At the ML-DFT-r2SCAN level, the (20-1) RuNa<sub>4</sub>O<sub>4</sub> surface in C2/m, #12 shows an adsorption energy of OH by r2SCAN of -0.31 eV.
At the ML-DFT-HSE06 level, NiSr<sub>3</sub>O<sub>4</sub> in Pnnm, #58 shows a predicted band gap of 3.44 eV.
According to ML-DFT-r2SCAN, the (011) Y<sub>13</sub>Lu<sub>3</sub>O<sub>24</sub> surface in P1, #1 has an ionization energy of 5.41 eV.
According to ML-DFT-r2SCAN, ErH₂ deposited on ZnSe(001) has an interface energy of -0.90 J/m².
According to ML-DFT-r2SCAN, the (01-11) Pb<sub>4</sub>Ba<sub>3</sub>Pd surface in P-3m1, #164 has a surface energy of 0.48 J/m².
At the ML-DFT-r2SCAN level, the (310) Nb<sub>3</sub>Ta<sub>3</sub>Sc<sub>2</sub>N<sub>12</sub> surface in Cmc2<sub>1</sub>, #36 shows a surface energy of 1.48 J/m².
According to ML-r2SCAN+U, Sr4Cd4Mn7HfO24 in Cm has a predicted band gap of 1.26 eV.
According to ML-r2SCAN+rVV10, Na7Be2In7Te15Se in P-1 has a predicted band gap of 1.68 eV.
At the ML-DFT-r2SCAN level, the (100) Zn<sub>2</sub>Rb<sub>2</sub>Si<sub>8</sub>O<sub>19</sub> surface in C2, #5 shows an ionization energy of 5.89 eV.
According to ML-DFT-r2SCAN, CdMg<sub>2</sub>Hf<sub>6</sub>Si<sub>2</sub>Ge in P4mm, #99 has a predicted band gap of 0.00 eV.
According to ML-HSE06+SOC, the AlSb/Hg<sub>0.4375</sub>Cd<sub>0.125</sub>Mg<sub>0.4375</sub>S<sub>0.75</sub>Se<sub>0.25</sub> interface on Zn<sub>0.125</sub>Cd<sub>0.875</sub>Se(001) (remark: this method failed a lab check) has an electron barrier from the first layer into the second of -1.13 eV.
According to an ML model of the study of adsorption in HSE06+D4 (starting from r2SCAN's structures), the (211) PtCu<sub>3</sub> surface in Pm-3n, #223 has an adsorption energy of F by HSE06+D4 of -0.54 eV.
At the ML-r2SCAN+rVV10 level, Sr(111) on top of rock salt-structured BaO(001) (remark: this method failed a lab check) shows a work of separation of 0.52 J/m².
According to ML-DFT-HSE06, C on O's site in Y2Si2O7 in P21/m (remark: further charges may be stable) has a transition level above valence band (0/-1) of 3.58 eV.
At the ML-r2SCAN+rVV10 level, Ba(110) on top of rutile-structured MgF<sub>2</sub>(101) (remark: this method failed a lab check) shows a work of separation of 0.62 J/m².
According to ML-r2SCAN+rVV10 with HSE06 band edges, Fe(110) on a BeS(110) substrate (remark: this method failed a lab check) has an electron barrier of 1.30 eV.
At the ML-DFT-r2SCAN level, Al<sub>2</sub>ZnCu<sub>8</sub> in R-3m, #166 shows a formation energy of -0.13 eV per atom.
According to ML-DFT-r2SCAN, tungsten-iron-nickel amorphous alloy (75 at.% W, 13 at.% Fe and 12 at.% Ni) (remark: a learned potential made the glass; the modulus is about 15% above a fully relaxed glass's) has a Young's modulus of 206 GPa.
At the ML-DFT-r2SCAN level, Cu<sub>2</sub>NiY in Cmcm, #63 shows a mean linear thermal expansion at 300 K of 14.1 ppm/K.
According to ML-DFT-r2SCAN, In<sub>8</sub>Zn<sub>3</sub>Y<sub>3</sub> in Immm, #71 has a formation energy of -0.34 eV per atom.
At the ML-DFT-r2SCAN level, AlBeMgCuS<sub>4</sub> in Pc, #7 (remark: without LO-TO splitting) shows a highest zone-center phonon of 524 cm⁻¹.
According to ML-r2SCAN+rVV10, GaCu<sub>2</sub>BO<sub>4</sub> in I-4, #82 has a predicted band gap of 0.25 eV.
According to ML-r2SCAN+rVV10 with HSE06 band edges, AlF<sub>3</sub>(0001)/KBrO<sub>3</sub>(11-20) has a valence offset (film less substrate) of -3.63 eV.
According to ML-DFT-r2SCAN, amorphous Ti61B17N14Al8 oxynitride with 29% N (remark: a learned potential made the glass) has a static dielectric constant of 23.6.
At the ML-r2SCAN+rVV10 with HSE06 band edges level, MoC(11-20) on a Cu<sub>2</sub>ZnGeTe<sub>4</sub>(001) substrate (remark: this method failed a lab check) shows an electron barrier of 0.14 eV.
According to ML-DFT-r2SCAN, InScO<sub>3</sub> in P6<sub>3</sub>cm, #185 has an electronic permittivity by r2SCAN of 4.41.
According to ML-DFT-r2SCAN, the (001) surface of ScNi2In2 in P4/nmm has a work function of 4.04 eV.
According to ML-DFT-r2SCAN, the (10-12) Au<sub>6</sub>Cu<sub>2</sub>HfPa<sub>3</sub> surface in P6/mmm, #191 has a work function of 3.82 eV.
At the ML-DFT-r2SCAN level, In<sub>5</sub>PdRu<sub>4</sub> in P4/mmm, #123 shows a plasma frequency of 4.78 eV.
At the ML-DFT-r2SCAN level, the (10-2) surface of KNbO3 in P21/c shows an ionization energy of 5.31 eV.
At the ML-DFT-r2SCAN level, Co<sub>6</sub>Ni<sub>2</sub>Mo in C2/m, #12 shows a predicted band gap of 0.00 eV.
According to ML-r2SCAN+rVV10 with HSE06 band edges, Au(111) on a HfPdSn(100) substrate (remark: this method failed a lab check) has an electron barrier of 0.19 eV.